At the ML-r²SCAN shifted to the HSE06 gap level, the magnesium bismuth sulfide Mg3Bi2S6 [No. 139] shows a refractive index at 589 nm (across c) of 3.7. At the ML-r²SCAN shifted to the HSE06 gap level, LaZnAsO [No. 129] shows a refractive index at 589 nm (across c) of 3.4. At the ML-r²SCAN shifted to the HSE06 gap level, the barium yttrium titanium oxide BaY2TiO6 [No. 146] shows a refractive index at 589 nm (across c) of 2.1. At the ML-r²SCAN shifted to the HSE06 gap level, the tantalum vanadium oxide TaVO5 [No. 129] shows a refractive index at 589 nm (across c) of 2.2. According to ML-r²SCAN+U shifted to the HSE06 gap, the beryllium molybdenum sulfide Be6Mo3S14 [No. 143] has a refractive index at 589 nm (across c) of 3.1. At the ML-r²SCAN+U shifted to the HSE06 gap level, Li13PuAlBrO11 [No. 119] shows a refractive index at 589 nm (across c) of 1.9. According to ML-r²SCAN shifted to the HSE06 gap, the cesium sodium plutonium fluoride CsNaPuF6 [No. 166] has a refractive index at 589 nm (across c) of 1.4. According to ML-r²SCAN+rVV10 shifted to the HSE06 gap, the lithium uranium telluride Li4UTe5 [No. 87] has a refractive index at 589 nm (across c) of 2.7.